Surrogate-model predictions

titanium disilicide (TiSi2) (Fddd), diffusion of the Pt_Si-V_Si complex, C54
functional: estimated DFT-r2SCAN
migration barrier: 1.48 eV

ordered Si0.5Ge0.5 (F-43m), interstitial Pd (Pd_i) diffusion, ordered zinc-blende, charge state +1
functional: ML-DFT-r2SCAN
migration barrier: 0.37 eV

rutile stannic oxide (P42/mnm), complex of an O vacancy and B substituting for Sn
functional: ML-DFT-HSE06
pair binding energy ((B_Sn–V_O)^2+ formed from B_Sn^0 + V_O^2+, energy released on pairing): 1.6 eV

rutile TiO2 (P42/mnm), Ni on Ti's site next to S on O's site
functional: surrogate DFT-HSE06
pair binding energy (EF at midgap, energy released on pairing): 0.53 eV

zinc-blende gallium(III) phosphide (F-43m), complex of Te substituting for P and Sn substituting for Ga
functional: ML-DFT-HSE06
pair binding energy (neutral defects, energy released on pairing): -0.24 eV

lanthanum(III) oxide (La2O3) (P-3m1), diffusion of the Te_O-V_O complex, hexagonal, charge state +2
functional: ML-predicted DFT-HSE06
migration barrier: 2.33 eV

CuAu-I ordered InGaAs2 (P-4m2), O on As's site next to Sn on In's site, an ordered alloy
functional: ML-predicted DFT-HSE06
remark: shallow levels aren't counted
charge-state transition level (2+/0) referenced to the VBM: 0.31 eV

alpha-Al2O3 (R-3c), S on O's site next to interstitial F
functional: ML-DFT-HSE06
remark: shallow levels aren't counted
charge-state transition level (+/-) referenced to the VBM: 2.75 eV

diamond cubic elemental silicon, complex of the Ni interstitial and the vacancy
functional: ML-predicted DFT-HSE06
remark: shallow levels aren't counted
charge-state transition level (+/0) referenced to the VBM: 0.11 eV

wurtzite zinc(II) oxide, complex of the K interstitial and Ta substituting for Zn
functional: surrogate DFT-HSE06
remark: shallow levels aren't counted
charge-state transition level (3+/2+) referenced to the VBM: 1.72 eV

3C-SiC (F-43m), Ge on Si's site next to interstitial H
functional: ML-DFT-HSE06
pair binding energy ((Ge_Si–H_i)^+ formed from Ge_Si^0 + H_i^+, energy released on pairing): 0.13 eV

α-quartz germanium oxide, complex of Ga substituting for Ge and F substituting for O
functional: ML-DFT-HSE06
remark: shallow levels aren't counted
charge-state transition level (0/2-) referenced to the VBM: 5.28 eV

MgO (Fm-3m), Be on Mg's site next to interstitial H
functional: ML-DFT-HSE06
pair binding energy ((Be_Mg–H_i)^- formed from Be_Mg^0 + H_i^-, energy released on pairing): 1.57 eV

tungsten disulphide (WS2) (P63/mmc), interstitial As (As_i) diffusion, bulk 2H, charge state +3
functional: ML-estimated DFT-r2SCAN
migration barrier: 1.36 eV

HfO2 (Pca21), Zr on Hf's site next to interstitial Be
functional: ML-predicted DFT-HSE06
pair binding energy ((Zr_Hf–Be_i)^2+ formed from Zr_Hf^0 + Be_i^2+, energy released on pairing): 0.03 eV

cubic Y2O3 (Ia-3), Be on Y's site next to interstitial C
functional: ML-DFT-HSE06
pair binding energy (EF at midgap, energy released on pairing): 2.7 eV

cubic gallium(III) arsenide, complex of Ti substituting for Ga and As on the Ga site
functional: surrogate DFT-HSE06
remark: shallow levels aren't counted
charge-state transition level (2+/+) referenced to the VBM: 0.35 eV

zinc-blende CdTe (F-43m), Na on Cd's site next to P on Cd's site
functional: ML-estimated DFT-HSE06
pair binding energy (EF at the CBM, energy released on pairing): 0.08 eV

HfZrO4 (Pc), Mn migration by the interstitial mechanism, ordered ferroelectric, charge +3
functional: ML-DFT-HSE06
migration barrier: 2.17 eV

diamond-cubic Ge (Fd-3m), As on Ge's site next to Zn on Ge's site
functional: estimated DFT-HSE06
pair binding energy ((As_Ge–Zn_Ge)^- formed from As_Ge^+ + Zn_Ge^2-, energy released on pairing): 0.87 eV

m-zirconium oxide, complex of the N interstitial and the Cu interstitial
functional: surrogate DFT-HSE06
pair binding energy ((Cu_i–N_i)^3+ formed from Cu_i^2+ + N_i^+, energy released on pairing): 0.05 eV

monoclinic gallia, complex of N substituting for O and K substituting for Ga
functional: ML-estimated DFT-HSE06
remark: shallow levels aren't counted
charge-state transition level (-/2-) referenced to the VBM: 2.95 eV

alpha-quartz silicon dioxide, complex of the vanadium interstitial and the Fe interstitial
functional: ML-predicted DFT-HSE06
pair binding energy ((Fe_i–vanadium_i)^3+ formed from Fe_i^+ + vanadium_i^2+, energy released on pairing): -1.43 eV

molybdenite (molybdenum(IV) sulfide) (P63/mmc), complex of Si substituting for Mo and Nb substituting for Mo
functional: estimated DFT-HSE06
remark: shallow levels aren't counted
charge-state transition level (2-/3-) under the CBM: 0.18 eV

w-aluminium nitride, complex of Na substituting for Al and Be substituting for Al
functional: ML-estimated DFT-HSE06
pair binding energy ((Be_Al–Na_Al)^+ formed from Be_Al^0 + Na_Al^+, energy released on pairing): 0.82 eV

zinc-blende indium(III) phosphide (F-43m), complex of the C interstitial and Ge substituting for In
functional: ML-DFT-HSE06
remark: shallow levels aren't counted
charge-state transition level (0/-) referenced to the VBM: 1.33 eV

LiTaO3 (R3c), Ge migration by the interstitial mechanism, rhombohedral, charge +4
functional: ML-estimated DFT-r2SCAN
migration barrier: 2.6 eV

zinc telluride (ZnTe) (F-43m), interstitial P (P_i) diffusion, zinc-blende, charge state +3
functional: ML-predicted DFT-r2SCAN
migration barrier: 1.21 eV

zirconium orthosilicate (ZrSiO4) (I41/amd), complex of W substituting for Zr and La substituting for Zr
functional: ML-DFT-HSE06
remark: shallow levels aren't counted
charge-state transition level (+/0) referenced to the VBM: 3.33 eV

α-beryllia, complex of the Li interstitial and W substituting for Be
functional: ML-predicted DFT-HSE06
remark: shallow levels aren't counted
charge-state transition level (4+/3+) referenced to the VBM: 1.38 eV

2H-tungsten(IV) selenide (P63/mmc), complex of the Cr interstitial and P substituting for Se
functional: ML-DFT-HSE06
remark: shallow levels aren't counted
charge-state transition level (+/0) referenced to the VBM: 1.23 eV

gallium(III) nitride (GaN) (P63mc), interstitial F (F_i) diffusion, wurtzite, charge state +1
functional: ML-estimated DFT-HSE06
migration barrier: 2.16 eV